Machine-learning estimates, not calculations

the ZrB2 (0001) (P6/mmm)/BaGeO3 (001) (P212121) interface was studied in ML-predicted r2SCAN+rVV10 (remark: this method failed a lab check: work of separation), where its work of interfacial separation equals 1.23 J m⁻².

R-3m RbSmO2(10-14) on F-43m GaAs(111)A was studied in ML-predicted r2SCAN+rVV10, where its work of interfacial separation equals 0.87 J m⁻².

R32 Ni3Se2(10-11) on Fm-3m LiBr(100) was studied in ML-predicted r2SCAN+rVV10 (remark: this method failed a lab check: work of separation), where its work of interfacial separation equals 0.32 J m⁻².

Within ML-predicted r2SCAN+rVV10, the TaB2 (0001) (P6/mmm)/YSe (100) (Fm-3m) interface is found to have a work of interfacial separation of 2.57 J m⁻².

the Rb2PtCl6 (100) (Fm-3m)/SiO2 (001) (I-42d) interface was studied in ML-predicted r2SCAN+rVV10, where its work of interfacial separation equals 1.03 J m⁻².

Within ML-predicted r2SCAN+rVV10, the Cu2SnTe3 (010) (Imm2)/CoCr2O4 (110) (Fd-3m) interface (remark: this method failed a lab check: work of separation) is found to have a work of interfacial separation of 1.03 J m⁻².

the MoP2 (010) (Cmc21)/MgGeN2 (100) (Pna21) interface was studied in ML-predicted r2SCAN+rVV10 (remark: this method failed a lab check: work of separation), where its work of interfacial separation equals 2.33 J m⁻².

Within ML-predicted r2SCAN+rVV10, the Ga2O3 (10-11) (R-3c)/B6O (10-11) (R-3m) interface is found to have a work of interfacial separation of 3.77 J m⁻².